Predictions of a model fitted to DFT for known or invented materials (not first-principles results)

an ML model of a learned potential run on amorphous Sb18Ge10Se55S17 finished: mass density = 4.33 g cm⁻³
an ML model of a learned potential run on amorphous As10Ge18Si14Se58 finished: mass density = 3.83 g cm⁻³
an ML model of a learned potential run on amorphous Te-As-Ge (33 at.% As and 23 at.% Ge, balance Te) finished: mass density = 5.13 g cm⁻³
an ML model of a learned potential run on amorphous Al38Mg34La18Si10 oxide finished: mass density = 3.69 g cm⁻³
an ML model of a learned potential run on amorphous SiTaON (24.8 at.% Si, 8.3 at.% Ta, 60.2 at.% O and 6.7 at.% N) finished: mass density = 3.55 g cm⁻³
an ML model of a learned potential run on amorphous Se-Sb-Ge-Te (28 at.% Sb, 12 at.% Ge and 12 at.% Te, balance Se) finished: mass density = 4.99 g cm⁻³
an ML model of a learned potential run on amorphous LaSiON (22.7 at.% La, 17.9 at.% Si, 38.6 at.% O and 20.8 at.% N) finished: mass density = 5.08 g cm⁻³
an ML model of a learned potential run on amorphous Si71La29 oxynitride with 13% N finished: mass density = 3.69 g cm⁻³
an ML model of a learned potential run on amorphous lanthanum silicon tantalum oxide (La₀.₄₁Si₀.₄Ta₀.₁₉O₁.₈₉) finished: mass density = 5.22 g cm⁻³
an ML model of a learned potential run on amorphous As-Te-Sb-Se (24 at.% Te, 22 at.% Sb and 22 at.% Se, balance As) finished: mass density = 5.24 g cm⁻³
an ML model of a learned potential run on amorphous Te-S-Ge-Ga (20 at.% S, 12 at.% Ge and 7 at.% Ga, balance Te) finished: mass density = 4.92 g cm⁻³
an ML model of a learned potential run on amorphous Mg54Al29Si17 oxide finished: mass density = 2.82 g cm⁻³
an ML model of a learned potential run on amorphous aluminum yttrium silicon oxide (Al₀.₅₄Y₀.₂₅Si₀.₂₁O₁.₆₀₅) finished: mass density = 3.41 g cm⁻³
an ML model of a learned potential run on amorphous Ga-La-O (cation ratio Ga:La = 58:42) finished: mass density = 5.15 g cm⁻³
an ML model of a learned potential run on amorphous Se-As-Sb-Ge (26 at.% As, 22 at.% Sb and 7 at.% Ge, balance Se) finished: mass density = 4.81 g cm⁻³
an ML model of a learned potential run on amorphous Te-Ge-S-Sb-As (23 at.% Ge, 20 at.% S, 8 at.% Sb and 7 at.% As, balance Te) finished: mass density = 4.78 g cm⁻³